According to ML-hybrid DFT (HSE06), SrAlAmO4 (space group I4mm, #107) has an estimated band-gap energy of 2.59 eV.

According to ML-hybrid DFT (HSE06), C15H15NO3S (space group P-1) has an estimated band-gap energy of 3.97 eV.

At the ML-hybrid DFT (HSE06) level, YHBr2 (space group P63/mmc, #194) shows an estimated band-gap energy of 4.70 eV.

At the ML-hybrid DFT (HSE06) level, LaScTa2(AsO4)4(SO4)2 (space group P1, #1) shows an estimated band-gap energy of 5.11 eV.

At the ML-hybrid DFT (HSE06) level, Sn5TeO4 (space group Cc, #9) shows an estimated band-gap energy of 1.36 eV.

At the ML-hybrid DFT (HSE06) level, Cs2LiAuI6 (space group I4/mmm, #139) shows an estimated band-gap energy of 1.05 eV.

According to ML-hybrid DFT (HSE06), YAgPo2Se2S2 (space group Cmcm, #63) has an estimated band-gap energy of 0.00 eV.

At the ML-hybrid DFT (HSE06) level, MnGa2AlSe6 (space group C2/c, #15) shows an estimated band-gap energy of 0.05 eV.